Surrogate-model predictions

Formula  Space group  System  Theory  Result
monoclinic zirconium dioxide  -  Se_O-V_O pair  ML-estimated HSE06 hybrid DFT  pair binding energy (energy cost of separating the pair) for Se_O (q = 0) + V_O (q = +2) → (Se_O–V_O) (q = +2) 1.04 eV
monoclinic HfO2  P21/c  As on Hf's site next to Si on O's site  ML-HSE06 hybrid DFT  pair binding energy (energy cost of separating the pair) for EF at midgap 2.79 eV
rutile (titania)  -  In_Ti-H_i pair  estimated HSE06 hybrid DFT  pair binding energy (energy cost of separating the pair) for In_Ti (q = -1) + H_i (q = +1) → (In_Ti–H_i) (q = 0) 0.07 eV
diamond (carbon)  -  Co_i-H_i pair  estimated HSE06 hybrid DFT  pair binding energy (energy cost of separating the pair) for Co_i (q = +1) + H_i (q = -1) → (Co_i–H_i) (q = 0) 2.73 eV